Estimated by a model fitted to DFT

formula	functional	remark	ideal work of separation [J m-2]
TiN(001) deposited on Ti-terminated 211 MAX-structured Ti2SnC(0001)	ML-estimated r2SCAN+rVV10	this method has passed no lab check, and failed one on pairs that react	3
C2/m SrBi2O4(100) on Pm-3m BaSnO3(100)	ML-estimated r2SCAN+rVV10	-	0.7
Cu2SnTe3(010) (Imm2)/CaB2O4(001) (Pbcn) stack	ML-estimated r2SCAN+rVV10	this method failed a lab check: work of separation	0.3
AgMg(110) deposited on HfO2(101) (tetragonal zirconia type)	ML-estimated r2SCAN+rVV10	this method failed a lab check: a work of adhesion's change between two substrates	1
WC(10-10) (P-6m2)/RuB2(110) (Pmmn) stack	ML-estimated r2SCAN+rVV10	-	4
MgSb2O6(101) (P4_2/mnm)/Ag2GeO3(010) (P2_12_12_1) stack	ML-estimated r2SCAN+rVV10	-	1.6
TaB2(10-12) (P6/mmm)/CaSc2O4(001) (Pnma) stack	ML-estimated r2SCAN+rVV10	this method failed a lab check: work of separation	1.9
ScPt3(100) (Pm-3m)/NbGa3(001) (I4/mmm) stack	ML-estimated r2SCAN+rVV10	-	5
Ce(111) deposited on B-terminated aluminium diboride-structured MgB2(0001)	ML-estimated r2SCAN+rVV10	this method has passed no lab check, and failed one on pairs that react	5.4
TaB2(10-11) (P6/mmm)/Ni3C(01-12) (R-3c) stack	ML-estimated r2SCAN+rVV10	-	3.9
TaMoN(001) (P4/nmm)/Co2MnAl(100) (Fm-3m) stack	ML-estimated r2SCAN+rVV10	-	2.9
Bi2Te3(0001) (R-3m)/NaTmS2(10-14) (R-3m) stack	ML-estimated r2SCAN+rVV10	-	0.3